| Compound | Functional | Remark | Formation energy per atom [eV per atom] |
|---|---|---|---|
| melt-quenched amorphous Si–Sb–S (12 at.% Si, 33 at.% Sb and 55 at.% S) | ML-r2SCAN+D3 | a learned potential made the glass | -0.33 |
| amorphous As72Ta24Ti4 oxide | ML-r2SCAN meta-GGA | a learned potential made the glass | -2.16 |
| amorphous GeSiSeS (atomic ratio Ge:Si:Se:S = 33:4:30:33) | ML-r2SCAN+D3 | a learned potential made the glass | -0.25 |
| amorphous GeTeSeS (atomic ratio Ge:Te:Se:S = 31:20:25:24) | ML-r2SCAN+D3 | a learned potential made the glass | -0.13 |
| amorphous Si26.7Mg4.6Y4.3O64.4 | ML-r2SCAN meta-GGA | a learned potential made the glass | -3.01 |
| amorphous Al29.4Si7.3Ti1.5O61.8 | ML-r2SCAN meta-GGA | a learned potential made the glass | -3.08 |
| amorphous SiAsTeSe (atomic ratio Si:As:Te:Se = 6:16:30:48) | ML-r2SCAN+D3 | a learned potential made the glass | -0.02 |
| amorphous SiTe (atomic ratio Si:Te = 32:68) | ML-r2SCAN+D3 | a learned potential made the glass | 0.01 |
| amorphous Si18.3Al11Mg8.8O61.9 | ML-r2SCAN meta-GGA | a learned potential made the glass | -2.97 |
| amorphous TeSe (atomic ratio Te:Se = 38:62) | ML-r2SCAN+D3 | a learned potential made the glass | 0.07 |
| amorphous Si31.4Sc1.3Y1O66.3 | ML-r2SCAN meta-GGA | a learned potential made the glass | -2.96 |
| amorphous GaGeSiTe (atomic ratio Ga:Ge:Si:Te = 5:27:10:58) | ML-r2SCAN+D3 | a learned potential made the glass | 0.01 |